crystal	functional	electron barrier [eV]
Ca(111) on NaF(110) (rock salt structure)	ML-r2SCAN+rVV10 with HSE06 band edges	1.19
Ba(110) on Mg-ended KMgF3(001) (cubic perovskite structure)	ML-r2SCAN+rVV10 with HSE06 band edges	1.82